At the ML-r2SCAN+rVV10 level, Ni(111) on Ta2C(0001) (anti-CdI2 structure) (remark: this method failed a lab check) shows a contact angle of 1 degrees.

According to ML-r2SCAN+U and HSE06, MnZr(SeO4)3 (space group R3c) has a refractive index of 1.64.

According to ML-r2SCAN+rVV10 shifted to the HSE06 gap, Li2Be2AlSnBiTe7 (space group Cmc2_1) has a refractive index at 589 nm (along c) of 3.8.

According to ML-DFT (r2SCAN), KCuSbO4 (space group Cmce) (300 K) has a median speed (heat carriers) of 2.7 km/s.